Rough figures, taken from calculations and perturbed at random.

[approximate r2SCAN+rVV10 with HSE06 band edges] The band offset VBM(Rh<sub>2</sub>O<sub>3</sub>) − VBM(LaAlO<sub>3</sub>) for Pbcn Rh2O3(100) on R-3c LaAlO3(01-12) is about 0.1 eV.
The metastable charge-state transition level (+6/+5) under the CBM that approximate DFT-HSE06 assigns to C on O's site next to a vacancy of O in monoclinic ZrO2 (P21/c) (remark: C_O–v_O(+6) may not be converged) is 2.1 eV.
In this work, the highest saddle-point energy for solute jumps for S migration by the vacancy mechanism in Y3Al5O12 (Ia-3d, garnet, on O's site, paired with a vacancy of O, charge +2) at the approximate DFT-r2SCAN level is about 1.36 eV.
Within the approximate DFT-r2SCAN approximation, the impurity segregation energy (interface minus bulk In<sub>0.5</sub>Al<sub>0.5</sub>As) for Cu as an interstitial at the interface of In0.5Al0.5As on InP(001) (1.43×10¹⁴ per cm²) takes the value about -0.04 eV.
